# Learned estimates of DFT results for known or invented materials

ClSeY (11$\bar{2}$2) (P$\bar{6}$m2) by ML-r2SCAN -> surface energy per unit area 0.38 J/m2
VCoSi on InGaP2(110) by ML-r2SCAN -> interfacial energy σ 1.52 J/m2
orthorhombic PbCl$_{2}$(100)/tetragonal CuGaS$_{2}$(110) heterointerface by ML-r2SCAN+rVV10 with HSE06 band edges -> valence band step from CuGaS$_{2}$ to PbCl$_{2}$ -2.22 eV
shcherbinaite-structured V$_{2}$O$_{5}$(001)–CuZn(110) interface by ML-r2SCAN+rVV10 (remark: this method failed a lab check) -> interfacial cleavage energy 0.98 J/m2